Approximate values from a learned model (not calculations)

ML-r²SCAN predicts that the interface between Mg₃V and a-ZrO₂, interfacial oxygen 7 nm⁻² (remark: a learned potential made the glass) has a rigid work of separation of 3.17 J/m². ML-r²SCAN gives a neutral missing Eu atom in tetragonal BaEuF₄ (space group I4₁/amd, No. 141) (in the europium-rich limit) a formation energy E_f of 4.13 eV. ML-r2SCAN+rVV10 gives W(110) on W2C(111) (ζ-Fe2N structure) (remark: this method failed a lab check) an interfacial work of separation of 4.64 J/m². ML-r²SCAN gives trigonal BaTiRuO₆ (space group P312, No. 149) (at T = 300 K) a κ_lat without phonon-isotope scattering of 2.29 W/m·K.